crystal  method  remark  work of separation [J m⁻²]
cubic ScN(100)/chalcopyrite MgGeAs2(100) junction  ML-r²SCAN+rVV10  this method failed a lab check  0.88
trigonal La2O3(0001)/cubic YH2(111) junction  ML-r²SCAN+rVV10  this method failed a lab check  1.30
orthorhombic BaZnOS(110)/rhombohedral Bi2Se3(0001) junction  ML-r²SCAN+rVV10  this method failed a lab check  0.45
monoclinic SrAl4O7(001)/orthorhombic HfSi(210) junction  ML-r²SCAN+rVV10  this method failed a lab check  1.71
P63mc ZnO(11-20) on P-3m1 SrMg2As2(0001), fit 2  ML-r²SCAN+rVV10  this method failed a lab check  1.52
orthorhombic perovskite YScO3(001)/tetragonal SnO(001) junction  ML-r²SCAN+rVV10  this method failed a lab check  0.46
P-3m1 SnSe2(0001) on R-3c IrF3(10-11)  ML-r²SCAN+rVV10  this method failed a lab check  0.97
Fm-3m LaH2(110) on P63/mmc V2AlC(0001)  ML-r²SCAN+rVV10  this method failed a lab check  2.19